Estimates, from a fitted model

For each compound: ML-estimated formation enthalpy [eV/atom]; ML-estimated polycrystalline shear modulus [GPa]; ML-estimated hardness H [GPa]; ML-estimated highest phonon frequency [cm⁻¹]
Sr3IrO6: -2.31, 47, 6.9, 720
PrV3O9: -2.72, 26, 5.1, 970
MnBi0.7Si0.3: -0.08, 28, 2.47, 330
Yb2B5F21: -3.45, 20, 4.11, 1100
Mn2Si: -0.33, 100, 11.1, 420
TmFeTe3 (Pnma): -0.81, 23, 2.05, 210
FeI3 (iron(III) iodide): -0.30, 7.8, 0.91, 210
CoNi4 (I4/mmm): -0.03, 90, 1.25, 290